The following values are all machine-learning estimates of the named functional's results, rather than calculations or measurements. Some random noise has been added.

The association energy (energy released on pairing) for neutral defects obtained with surrogate HSE06 for the P-F pair (P<sub>O</sub>–F<sub>i</sub>) in tetragonal SnO is 0.3 eV.
The surrogate r2SCAN+rVV10 data give the relaxed separation work (lower of the values for leaving the impurity on the film or on the substrate) for Ag(001) on MoO₂(100) with Cr at 0.85 monolayer coverage where the two meet (remark: this method has passed no lab check, and failed one on pairs that react) as 2.3 J/m2.
Entry for the Ca–B complex (Ca_Ge–B_i) in α-Ge: surrogate HSE06 binding energy E_b for neutral pair from neutral constituents (positive means attraction) = 3.5 eV.
Note that the surrogate r2SCAN segregation energy (energy change on moving the dopant from inside the semiconductor to its most stable interface site) for an interstitial Cr atom at the interface between ScTaO₄ and SiGe(100) (remark: an idealized interface; a learned potential made the glass) is -1.90 eV.
System: Be on the Si sublattice at the interface of Si(100) with an overlayer of Al₀.₆Si₀.₄O₁.₇ (remark: an idealized interface; a learned potential made the glass); functional: surrogate r2SCAN; segregation energy (negative when the best interface site is more stable than a site inside the semiconductor): -1.2 eV.
Entry for Ag(111) deposited over a sheet density of 8.8e14 Mg atoms per cm² on TaN-ended Ta₂N(11-21) (remark: this method has passed no lab check, and failed one on pairs that react): surrogate r2SCAN+rVV10 film-substrate work of separation (including relaxation, with the impurity remaining on the surface where it is more stable) = 2.36 J/m2.
Note that the surrogate HSE06 association energy for neutral defects (positive means attraction) for a defect pair of a substitutional Br atom and a substitutional Sn atom (Br_C–Sn_C) in cubic diamond (C) is about -0.44 eV.
The value we adopt for the surrogate r2SCAN segregation energy (final minus initial energy as the dopant leaves the semiconductor interior for the best interface site) of one Cl atom in an interstitial position at the Ge(110) face beneath a layer of Mo₃Si (A15) (remark: an idealized interface) is -2.7 eV.
Evaluating the relaxed work of separation (impurity left on the energetically preferred surface) for a layer of Cr(110) on a substrate of TiB(101) with H at a coverage of 2/3 ML sandwiched between them (remark: not checked against measurements) with surrogate r2SCAN gives about 2.36 J/m2.
Note on Cu(001) on ZrN(001) with an amount of C equivalent to 0.62 ML where the two meet (remark: this method has passed no lab check, and failed one on pairs that react): relaxed film-substrate work of separation with surrogate r2SCAN+rVV10 is 2.0 J/m2.
The surrogate HSE06 functional places the sequential binding energy (energy with which the preformed neutral cluster holds one further neutral interstitial) for a single Ti interstitial attached to a vacant site bordered by three Bi in substitutional positions in diamond-cubic Ge (Fd$\bar{3}$m) at 1.47 eV.
